Machine-learning estimates, not calculations

1. Ti(0001) in contact with LaB$_6$(111) (calcium hexaboride type): surrogate r2SCAN+rVV10 (remark: this method has passed no lab check, and failed one on pairs that react) work of separation 3.5 J/m²
2. hexagonal Ti$_5$Si$_3$(10$\bar{1}$0)/tetragonal Si$_3$Ge(110) [diamond structure (100)] interface: surrogate r2SCAN+rVV10 (remark: this method failed a lab check: work of separation) work of separation 3.6 J/m²
3. I4/mcm Ta2B(001) on Cmcm Sr2Ta2O7(010): surrogate r2SCAN+rVV10 (remark: this method failed a lab check: work of separation) work of separation 1.4 J/m²
4. Fm-3m TaC(100) on Fd-3m Y2Ti2O7(100): surrogate r2SCAN+rVV10 (remark: this method failed a lab check: work of separation) work of separation 1.3 J/m²
5. Li(110) in contact with MgF$_2$(100) (rutile type): surrogate r2SCAN+rVV10 (remark: this method failed a lab check: a work of adhesion's change between two substrates) work of separation 0.6 J/m²
6. C2/m TiO(20-1) on C2/m ZnV2O6(10-1): surrogate r2SCAN+rVV10 (remark: this method failed a lab check: work of separation) work of separation 2.6 J/m²
7. orthorhombic TlAgTe(100)/SnSe(100) (Pnma) interface: surrogate r2SCAN+rVV10 work of separation 0.4 J/m²
8. tetragonal BaO$_2$(001)/tetragonal CuInS$_2$(110) interface: surrogate r2SCAN+rVV10 work of separation 0.6 J/m²
9. hexagonal VB$_2$(10$\bar{1}$2)/tetragonal TaTe$_4$(100) interface: surrogate r2SCAN+rVV10 work of separation 1.7 J/m²
10. cubic Fe(110)/orthorhombic Bi$_2$Al$_4$O$_9$(100) interface: surrogate r2SCAN+rVV10 (remark: this method failed a lab check: work of separation) work of separation 0.4 J/m²
11. cubic V(100)/hexagonal CoSn(10$\bar{1}$0) interface: surrogate r2SCAN+rVV10 work of separation 3.8 J/m²
12. cubic ScSe(100)/tetragonal ZrAl$_3$(001) interface: surrogate r2SCAN+rVV10 work of separation 2.1 J/m²
13. R-3m KPrO2(10-14) on P21/c LaTaO4(001): surrogate r2SCAN+rVV10 work of separation 1 J/m²
14. P63/mcm Zr5Ge3(10-10) on Cmcm TaB(010): surrogate r2SCAN+rVV10 work of separation 4.6 J/m²
15. tetragonal NbP(001)/trigonal CdAs$_2$O$_6$(10$\bar{1}$2) interface: surrogate r2SCAN+rVV10 (remark: this method failed a lab check: work of separation) work of separation 3 J/m²
16. rhombohedral SrCN$_2$(01$\bar{1}$2)/cubic BAs(110) interface: surrogate r2SCAN+rVV10 work of separation 0.4 J/m²
17. Ce(111) in contact with V-terminated V$_3$Si(111) (A15 type): surrogate r2SCAN+rVV10 (remark: this method has passed no lab check, and failed one on pairs that react) work of separation 3.2 J/m²
18. cubic Ni$_3$Si(110)/rhombohedral PdCoO$_2$(01$\bar{1}$2) interface: surrogate r2SCAN+rVV10 work of separation 2.8 J/m²
19. P6222 NbSi2(10-10) on Fm-3m Rb2Se(110): surrogate r2SCAN+rVV10 (remark: this method failed a lab check: work of separation) work of separation 1 J/m²
20. cubic PrMg$_2$(111)/cubic CaTe(100) interface: surrogate r2SCAN+rVV10 (remark: this method failed a lab check: work of separation) work of separation 0.8 J/m²
21. film of AgSbF₆(100) on Tl₂PtCl₆(100): surrogate r2SCAN+rVV10 work of separation 0.3 J/m²
22. P6/mmm YCo5(10-10) on P42/nmc ZrO2(001): surrogate r2SCAN+rVV10 (remark: this method failed a lab check: work of separation) work of separation 1.8 J/m²
23. Cmcm ZrSi(001) on Fm-3m Ag(111): surrogate r2SCAN+rVV10 work of separation 2.1 J/m²
24. P63/mmc Zr(0001) on P-3m1 Sb2Te(0001): surrogate r2SCAN+rVV10 work of separation 1.9 J/m²
25. R-3m NaTmS2(10-14) on Pnma Sr2Si(010): surrogate r2SCAN+rVV10 work of separation 1 J/m²
26. cubic GdSb(100)/cubic NaH(100) interface: surrogate r2SCAN+rVV10 (remark: this method failed a lab check: work of separation) work of separation 0.6 J/m²
27. hexagonal YCu$_5$(0001)/cubic VTc(111) interface: surrogate r2SCAN+rVV10 work of separation 3.5 J/m²
28. orthorhombic Pd$_3$B(110)/orthorhombic AuSn$_4$(010) interface: surrogate r2SCAN+rVV10 work of separation 2.1 J/m²
29. monoclinic NbTe$_2$(10$\bar{1}$)/orthorhombic Ni$_2$Ge(001) interface: surrogate r2SCAN+rVV10 work of separation 1.4 J/m²
30. cubic PaIr$_3$(110)/hexagonal TaS$_2$(0001) interface: surrogate r2SCAN+rVV10 work of separation 2.4 J/m²
31. cubic NdZn(100)/cubic Ca(100) interface: surrogate r2SCAN+rVV10 work of separation 1.6 J/m²
32. P-6m2 ZrTe(10-10) on R-3m PdCoO2(0001): surrogate r2SCAN+rVV10 work of separation 2.6 J/m²